These calculated values have been blurred a little, so none is exact

monoclinic HfO2, single C atom replacing O immediately neighbouring Lu on the Hf sublattice by approximate HSE06 (remark: the host may rearrange around C_O–Lu_Hf(+5); C_O–Lu_Hf(+5) may not be converged; the host may rearrange around C_O(+6); C_O(+6) may not be converged) → energy gain upon C_O(+6) + Lu_Hf(-1) → C_O–Lu_Hf(+5) 1.46 eV